Estimated by a model fitted to DFT

| formula | symmetry | system | theory | remark | result |
|---|---|---|---|---|---|
| argutite (GeO2) | - | Ba(Ge)–V(Ge) center | surrogate HSE06 | shallow levels aren't counted | charge-state transition level (3−/4−) referenced to the VBM 2.48 eV |
| 3C-SiC | - | Ag(C)–Be(Si) center | ML-HSE06 | shallow levels aren't counted | charge-state transition level (0/−) referenced to the VBM 1.36 eV |
| baddeleyite (ZrO2) | - | As(Zr)–C(O) center | ML-HSE06 | shallow levels aren't counted | charge-state transition level (7+/5+) referenced to the VBM 1.41 eV |
| α-quartz SiO2 | - | F(i)–O(i) center | ML-HSE06 | shallow levels aren't counted | charge-state transition level (0/−) referenced to the VBM 3.04 eV |
| Si | - | Pt(Si)–Cr(i) center | ML-predicted HSE06 | shallow levels aren't counted | charge-state transition level (+/0) referenced to the VBM 0.36 eV |
| InP | - | B(In)–V(P) center | surrogate HSE06 | shallow levels aren't counted | charge-state transition level (+/0) referenced to the VBM 1.27 eV |
| GaN | - | Fe(Ga)–Y(Ga) center | ML-estimated HSE06 | shallow levels aren't counted | charge-state transition level (0/−) referenced to the VBM 2.7 eV |
| ZnO | - | In(Zn)–Re(Zn) center | surrogate HSE06 | shallow levels aren't counted | charge-state transition level (4+/3+) referenced to the VBM 0.7 eV |
| C | Fd-3m | Cl on C's site next to interstitial K | ML-estimated HSE06 | shallow levels aren't counted | charge-state transition level (0/−) referenced to the VBM 3.74 eV |
| wurtzite AlN | P63mc | Sc on Al's site next to interstitial C | estimated HSE06 | shallow levels aren't counted | charge-state transition level (2+/+) referenced to the VBM 1.6 eV |
| monoclinic HfO2 | P21/c, #14 | P(Hf)–W(Hf) center | ML-predicted HSE06 | shallow levels aren't counted | charge-state transition level (2−/3−) referenced to the VBM 4.97 eV |
| θ-Al2O3 | C2/m | P on O's site next to Si on Al's site | surrogate HSE06 | shallow levels aren't counted | charge-state transition level (+/0) referenced to the VBM 2.29 eV |